Rough figures, taken from calculations and perturbed at random.

The short answer is that the approximate r2SCAN meta-GGA segregation energy at the most favourable site for Co in Rh at 500 K is -0.33 eV.
Result for MoTeS on HfSeS (remark: this method failed a lab check: barrier for holes), approximate r2SCAN+rVV10 with HSE06 band edges level, valence-band offset (HfSeS minus MoTeS): about 0.0 eV.
The short answer is that the approximate r2SCAN with HSE06 band edges barrier height Φ_Bn for CoSi/Si(001), with Ba segregated at the interface (remark: this method failed its lab check) is about -0.1 eV.
Density functional theory with approximate r2SCAN+rVV10 puts the W_sep for the Ta(110)–AlF3(11−20) interface (remark: this method failed a lab check: a work of adhesion's change between two substrates) at about 0.93 J/m^2.
Using approximate r2SCAN meta-GGA, we find that the transition level ε(0/-) measured from the VBM for Mg on Sn's site in rutile SnO2 (P42/mnm) is about 0.59 eV.
We report the approximate HSE06 hybrid DFT E_bind (isolated defects minus complex) for neutral defects for a Mg–H defect pair (Mg_Sc–H_i) in bixbyite O3Sc2 as 5.11 eV.
Modelling a B–Si defect pair (B_Ge–Si_Ge) in Ge with approximate HSE06 hybrid DFT, one finds that the E_bind (isolated defects minus complex) for B_Ge′ + Si_Ge^× → (B_Ge–Si_Ge)′ is -0.21 eV.
The short answer is that the approximate PBE0 transition level ε(2+/+) measured from the VBM for a Si–Si defect pair (Si_Hf–Si_Hf) in zircon-type HfO4Si is about 1.36 eV.
Estimated lowest energy found relative to the nearest-neighbour configuration for defects 4.56 Å apart in charge state +3 for F on O's site next to a vacancy of O in wurtzite ZnO (P63mc) (approximate r2SCAN meta-GGA): 0.0 eV.
With the approximate HSE06 hybrid DFT functional, the metastable transition level ε(+/0) measured down from the CBM for Ga on Zn's site next to interstitial O in InGaZnO4 (P2/m, an ordered alloy) works out to 0.36 eV.
Next is a Ti–vacancy defect pair (Ti_Ga–v_O) in monoclinic Ga2O3, where approximate r2SCAN meta-GGA puts the transition level ε(3+/+) measured from the VBM at 2.21 eV.
Estimated transition level ε(3-/5-) measured from the VBM for an Al–Ge defect pair (Al_Y–Ge_Y) in cubic O3Y2 (Ia-3, no. 206) (remark: some electrons of Al_Y–Ge_Y(-3) may be the host's own; some electrons of Al_Y–Ge_Y(-5) may be the host's own; Al_Y–Ge_Y(-5) may not be converged) (approximate HSE06 hybrid DFT): 5.7 eV.
In this work, the W_sep for Cu(001) on WSi2(001) (molybdenum disilicide structure) at the approximate r2SCAN+rVV10 level is about 3.76 J/m^2.
The valence-band offset (BiTeBr minus WS2) for WS2 on BiTeBr (remark: this method failed a lab check: barrier for holes), according to approximate r2SCAN+rVV10 with HSE06 band edges, is -0.8 eV.
